Estimates from a network trained on simulations for possibly hypothetical materials:

crystal	space group	functional	result
R-3m RbHoS2(10-14) on P-4m2 Si3Ge(112) [diamond structure (110)]	-	ML-r2SCAN+rVV10	d_min (film–substrate) 2.2 Å
BiSeVO6	Cmm2	ML-r2SCAN+U	pressure derivative of the band gap -54 meV/GPa